# Machine-learning estimates for materials that may not exist

Compound	Method	Remark	Work of separation [J/m²]
interface between Cr(110) and Mo2B(101)	ML-r2SCAN+rVV10	this method failed a lab check	4.58
interface between Zr(0001) and AlF3(01−12)	ML-r2SCAN+rVV10	this method failed a lab check	1.28
interface between Ta(110) and Sr-terminated SrMoO3(001)	ML-r2SCAN+rVV10	this method failed a lab check	1.64
Mo(110) on LaInO3(001) (orthorhombic perovskite structure)	ML-r2SCAN+rVV10	this method failed a lab check	2.78
interface between Al(111) and CaO(001)	ML-r2SCAN+rVV10	this method failed a lab check	0.83
interface between Tl(0001) and Re-terminated ReB2(0001)	ML-r2SCAN+rVV10	this method failed a lab check	2.05
interface between In(101) and BP(110)	ML-r2SCAN+rVV10	this method failed a lab check	1.23
Na(110) on N-ended MoN(11−20) (δ-MoN structure)	ML-r2SCAN+rVV10	this method failed a lab check	1.15
interface between Ni(111) and W-terminated W2B(001)	ML-r2SCAN+rVV10	this method failed a lab check	5.55
interface between K(110) and NbO(110)	ML-r2SCAN+rVV10	this method failed a lab check	1.04
interface between Pb(111) and NiSi(111)	ML-r2SCAN+rVV10	this method failed a lab check	1.50
interface between Al(001) and LaPO4(010)	ML-r2SCAN+rVV10	this method failed a lab check	0.48
interface between La(001) and LiAlO2(100)	ML-r2SCAN+rVV10	this method failed a lab check	0.80
interface between CuZn(110) and TiO2-terminated SrTiO3(001)	ML-r2SCAN+rVV10	this method failed a lab check	0.94
interface between Pt3Sn(111) and N-terminated tungsten carbide-structured TaN(10−12)	ML-r2SCAN+rVV10	this method failed a lab check	1.79
interface between Au(001) and MgF2(101)	ML-r2SCAN+rVV10	this method failed a lab check	0.45